cubic HfRu(110)/cubic Si(100) contact; ML-r2SCAN+rVV10 with HSE06 band edges (remark: this method failed a lab check); n-type Schottky barrier height: 0.53 eV
fcc Pt(110)/fluorite CaF2(111) contact; ML-r2SCAN+rVV10 with HSE06 band edges (remark: this method failed a lab check); n-type Schottky barrier height: 4.32 eV
fcc Ag(111)/rhombohedral LiCoO2(0001) contact; ML-r2SCAN+rVV10 with HSE06 band edges (remark: this method failed a lab check); n-type Schottky barrier height: 2.47 eV
rhombohedral MoB2(01-12)/cubic Li3Sb(110) contact; ML-r2SCAN+rVV10 with HSE06 band edges (remark: this method failed a lab check); n-type Schottky barrier height: 0.59 eV
fcc Au(111)/scheelite CaWO4(101) contact; ML-r2SCAN+rVV10 with HSE06 band edges (remark: this method failed a lab check); n-type Schottky barrier height: 3.08 eV
hexagonal Hf(0001)/tetragonal BaAu2O4(110) contact; ML-r2SCAN+rVV10 with HSE06 band edges (remark: this method failed a lab check); n-type Schottky barrier height: 1.06 eV
cubic V3Si(100)/rhombohedral AlF3(01-12) contact; ML-r2SCAN+rVV10 with HSE06 band edges (remark: this method failed a lab check); n-type Schottky barrier height: 2.29 eV
tetragonal W5Si3(110)/antifluorite Be2C(111) contact; ML-r2SCAN+rVV10 with HSE06 band edges (remark: this method failed a lab check); n-type Schottky barrier height: 1.21 eV
fcc Pb(111)/perovskite YScO3(110) contact; ML-r2SCAN+rVV10 with HSE06 band edges (remark: this method failed a lab check); n-type Schottky barrier height: 2.83 eV
rock-salt NdTe(100)/β-TeO3(10-11) contact; ML-r2SCAN+rVV10 with HSE06 band edges (remark: this method failed a lab check; 4f levels left out); n-type Schottky barrier height: -0.35 eV
I4/mmm ZrAl3(101) on P3121 GeO2(10-11); ML-r2SCAN+rVV10 with HSE06 band edges (remark: this method failed a lab check); n-type Schottky barrier height: 0.29 eV
Im-3m Ta(100) on F-43m ZnS(100); ML-r2SCAN+rVV10 with HSE06 band edges (remark: this method failed a lab check); n-type Schottky barrier height: 1.58 eV
hexagonal Ta2AlC(0001)/orthorhombic Ag3AsS4(110) contact; ML-r2SCAN+rVV10 with HSE06 band edges (remark: this method failed a lab check); n-type Schottky barrier height: 0.85 eV
Fm-3m Ag(100) on Pm-3m ScF3(110); ML-r2SCAN+rVV10 with HSE06 band edges (remark: this method failed a lab check); n-type Schottky barrier height: 1.48 eV
orthorhombic Cr3C2(001)/orthorhombic Sr2In2O5(100) contact; ML-r2SCAN+rVV10 with HSE06 band edges (remark: this method failed a lab check); n-type Schottky barrier height: 0.41 eV
trigonal Ta2C(10-10)/orthorhombic Sr2PdO3(001) contact; ML-r2SCAN+rVV10 with HSE06 band edges (remark: this method failed a lab check); n-type Schottky barrier height: 0.48 eV
Pm-3m TiTc(100) on I-42m Zr3GeO8(001); ML-r2SCAN+rVV10 with HSE06 band edges (remark: this method failed a lab check); n-type Schottky barrier height: 1.41 eV
rhombohedral Bi(01-12)/perovskite GdScO3(001) contact; ML-r2SCAN+rVV10 with HSE06 band edges (remark: this method failed a lab check; 4f levels left out); n-type Schottky barrier height: 3.53 eV
delafossite PtCoO2(01-12)/cubic PbTe(100) contact; ML-r2SCAN+rVV10 with HSE06 band edges (remark: this method failed a lab check); n-type Schottky barrier height: -0.17 eV
tetragonal NbAs(001)/cubic Sc2O3(110) contact; ML-r2SCAN+rVV10 with HSE06 band edges (remark: this method failed a lab check); n-type Schottky barrier height: 1.39 eV
Fm-3m NiSi2(111) on P63/mmc InSe(0001); ML-r2SCAN+rVV10 with HSE06 band edges (remark: this method failed a lab check); n-type Schottky barrier height: -0.13 eV
rock-salt GdSb(100)/monoclinic Ba2ZnO3(001) contact; ML-r2SCAN+rVV10 with HSE06 band edges (remark: this method failed a lab check; 4f levels left out); n-type Schottky barrier height: 1.04 eV
bcc Nb(110)/trigonal BaMg2P2(0001) contact; ML-r2SCAN+rVV10 with HSE06 band edges (remark: this method failed a lab check); n-type Schottky barrier height: 0.07 eV
I4/mcm Hf2Ge(101) on Pna21 MgSiN2(010); ML-r2SCAN+rVV10 with HSE06 band edges (remark: this method failed a lab check); n-type Schottky barrier height: 2.63 eV